Approximate values from a learned model for possibly hypothetical materials (not first-principles results).

RbGe$_{3}$AsO$_{9}$ in P$\bar{6}$c2, Ge/As site exchange, charge: 0
functional: ML-r2SCAN
site-exchange energy for two neighboring atoms: 0.73 eV

Al$_{2}$C in P6$_{3}$/mmc, C/Al site exchange, charge: 0
functional: ML-r2SCAN
site-exchange energy for two neighboring atoms: 6.04 eV